Surrogate-model predictions

Li4MgSeO6 (space group C2) by ML-HSE06 => estimated bandgap energy 4.6 eV
Li6Hf2ThN6 (space group P-31m, no. 162) by ML-HSE06 => estimated bandgap energy 3.0 eV
AlV3Cu2Ir2Pd2S14 (space group Pm, no. 6) by ML-HSE06 => estimated bandgap energy 0.2 eV
Ca4Mo4Al2O12(O2) (space group Cm, no. 8) by ML-HSE06 => estimated bandgap energy 1.4 eV
Ta2N (space group P4/nmm, no. 129) by ML-HSE06 => estimated bandgap energy 0.0 eV
Ba2(IO3)(PO4) (space group P2_1/c, no. 14) by ML-HSE06 => estimated bandgap energy 5.0 eV
GdSc2Ga3S6O3 (space group P6_3cm, no. 185) by ML-HSE06 => estimated bandgap energy 3.0 eV
InNbS4 (space group P2/c, no. 13) by ML-PBE0 => estimated bandgap energy 1.5 eV
GaCuNa2O6 (space group Ibca, no. 73) by ML-HSE06 => estimated bandgap energy 2.4 eV
TlCr2V3S8 (space group Cm) by ML-HSE06 => estimated bandgap energy 1.4 eV
Sr2PtO3 (space group Immm, no. 71) by ML-G0W0 with spin-orbit coupling => estimated bandgap energy 2.2 eV
Ba(C2H2O4)(C2O4)·2H2O (space group C2/c) by ML-HSE06 => estimated bandgap energy 5.1 eV